compound  space group  functional  mean atomic volume [Å3/atom]
Ag2CdSnSe2S2  C2, #5  ML-HSE06+D3  25